Neural-network predictions (not first-principles results).

ML-r²SCAN run on crystalline Tc on top of a-HfO2 (remark: a learned potential made the glass) finished: work per unit area to separate the interface without relaxation = 2.2 J/m^2
ML-r2SCAN+rVV10 run on glassy silicon-antimony-tellurium-sulfur (48 at.% Si, 20 at.% Sb, 22 at.% Te and 10 at.% S) (remark: a learned potential made the glass) finished: E-modulus = 40 GPa
ML-HSE06+SOC run on interface of In0.1875Al0.8125Sb with Hg0.125Zn0.5Cd0.375Se, coherently strained to (001)-oriented InP (remark: this method failed a lab check) finished: band offset CBM(Hg0.125Zn0.5Cd0.375Se) − CBM(In0.1875Al0.8125Sb) = -0.8 eV
ML-r2SCAN+rVV10 run on C14H10Cl2N2 (space group P21/c) finished: electron effective mass m* = 5 m_0
ML-r2SCAN+rVV10 run on PaTcCl5 (space group P21/m) finished: enthalpy of formation = -1.7 eV atom⁻¹
ML-r²SCAN run on Ti3ZnC2 (space group P63/mmc), (0001) surface finished: r2SCAN E_ad(H2O) = -1.4 eV
ML-r²SCAN run on orthorhombic Co2 Fe1 (space group #71) finished: plasma energy ħω_p = 7.4 eV
ML-r2SCAN+rVV10 run on RbSmS2 (0001) with a Ba3SnO (111) overlayer (remark: this method failed a lab check) finished: work per unit area to separate the interface into two free surfaces = 0.3 J/m^2
ML-r²SCAN run on tetragonal Mo3 Ti1 V3 Zr2 (space group #115), (112) face finished: surface energy γ = 2.3 J/m^2
ML-r2SCAN with HSE06 band edges run on RbNbO3 (space group C2/m), O vacancy, in the growth that favours it most (remark: further charges may be stable) finished: defect formation enthalpy with the Fermi energy at midgap = -1.1 eV
ML-HSE06+SOC run on Si0.59375Ge0.40625/In0.6875Al0.3125P on InP(110) (remark: this method failed a lab check) finished: band offset CBM(In0.6875Al0.3125P) − CBM(Si0.59375Ge0.40625) = 0.6 eV
ML-r²SCAN run on RbCrPdO6 (space group P312) finished: electron effective mass m* = 10 m_0
ML-HSE06+SOC run on interface of Si0.15625Ge0.84375 with Si0.71875Ge0.28125, coherently strained to (001)-oriented Si0.75Ge0.25 (remark: this method failed a lab check) finished: band offset VBM(Si0.15625Ge0.84375) − VBM(Si0.71875Ge0.28125) = 0.6 eV
ML-r2SCAN+rVV10 run on HfS2 (0001) with a Ru (0001) overlayer (remark: this method failed a lab check) finished: work per unit area to separate the interface into two free surfaces = 1.4 J/m^2
ML-r2SCAN+rVV10 run on glassy Si33.5Al2.5O50.6N13.4 (remark: a learned potential made the glass) finished: E-modulus = 103 GPa
ML-HSE06 on a learned potential's paths run on orthorhombic Al1 In3 O6 (space group #58), v_O migration, ion charge: -2, path: the easiest finished: diffusion energy barrier = 0.8 eV